ML-HSE06+SOC predicts that the junction between In<sub>0.25</sub>Al<sub>0.4375</sub>Ga<sub>0.3125</sub>N and Al<sub>x</sub>Ga<sub>1−x</sub>N (x = 0.5625) on AlN(10−10) (remark: this method failed a lab check) has a hole barrier from the first layer into the second of 0.50 eV.
ML-HSE06+SOC gives the junction between AlSb and GaAs<sub>1−x</sub>Sb<sub>x</sub> (x = 0.875) on Hg<sub>0.625</sub>Mg<sub>0.375</sub>Se(001) (remark: this method failed a lab check) a hole barrier from the first layer into the second of -0.40 eV.
ML-HSE06+SOC predicts that Zn0.625Mg0.375S0.6875Te0.3125/In0.3125Ga0.6875As0.6875P0.3125 on InP(001) (remark: this method failed a lab check) has a hole barrier from the first layer into the second of -0.68 eV.
ML-HSE06+SOC predicts that the junction between GaAs and AlAs<sub>1−x</sub>P<sub>x</sub> (x = 0.625) on Ge(110) (remark: this method failed a lab check) has a hole barrier from the first layer into the second of 0.79 eV.
ML-HSE06+SOC predicts that the junction between InAs and Hg<sub>0.1875</sub>Zn<sub>0.8125</sub>Se<sub>0.0625</sub>Te<sub>0.9375</sub> on ZnTe(001) (remark: this method failed a lab check) has a hole barrier from the first layer into the second of -0.06 eV.
ML-HSE06+SOC predicts that the junction between Ge and Zn<sub>x</sub>Mg<sub>1−x</sub>S (x = 0.875) on AlAs<sub>0.25</sub>P<sub>0.75</sub>(001) (remark: this method failed a lab check) has a hole barrier from the first layer into the second of 2.27 eV.
ML-HSE06+SOC predicts that In0.25Ga0.75P0.9375Sb0.0625/In0.75Al0.1875Ga0.0625As on GaAs(001) (remark: this method failed a lab check) has a hole barrier from the first layer into the second of -0.39 eV.
ML-HSE06+SOC predicts that the junction between Zn<sub>0.8125</sub>Mg<sub>0.1875</sub>S<sub>0.1875</sub>Se<sub>0.8125</sub> and ZnSe on Al<sub>0.1875</sub>Ga<sub>0.8125</sub>P(001) (remark: this method failed a lab check) has a hole barrier from the first layer into the second of -0.25 eV.
ML-HSE06+SOC predicts that the junction between CdS and CdSe on Cd<sub>0.75</sub>Mg<sub>0.25</sub>Se(110) (remark: this method failed a lab check) has a hole barrier from the first layer into the second of -0.44 eV.
ML-HSE06+SOC predicts that the junction between GaSb and AlAs<sub>1−x</sub>P<sub>x</sub> (x = 0.4375) on Hg<sub>0.125</sub>Zn<sub>0.875</sub>S(001) (remark: this method failed a lab check) has a hole barrier from the first layer into the second of 1.99 eV.
ML-HSE06+SOC predicts that the junction between In<sub>x</sub>Ga<sub>1−x</sub>As (x = 0.4375) and In<sub>0.875</sub>Al<sub>0.125</sub>As<sub>0.0625</sub>P<sub>0.9375</sub> on InP(001) (remark: this method failed a lab check) has a hole barrier from the first layer into the second of 0.46 eV.
ML-HSE06+SOC predicts that the junction between Mg<sub>x</sub>Zn<sub>1−x</sub>O (x = 0.3125) and GaN on AlN(10−10) (remark: this method failed a lab check) has a hole barrier from the first layer into the second of -0.24 eV.